Surrogate-model predictions

At the ML-r²SCAN+rVV10 level, face-centered cubic Pb (111) grown on orthorhombic CuSe2 (001) shows a work of separation of 1.02 J/m². At the ML-r²SCAN+rVV10 level, body-centered cubic K (110) grown on tetragonal Ba2ZrO4 (110) (remark: this method failed a lab check: work of separation) shows a work of separation of 0.34 J/m².